orthorhombic CaInAlS4 (Cmcm) by ML-r2SCAN → F_vib including zero-point energy at 200 K 21.0 meV per atom
orthorhombic Pt2Zn (Pnma) by ML-r2SCAN → F_vib including zero-point energy at 200 K -6.6 meV per atom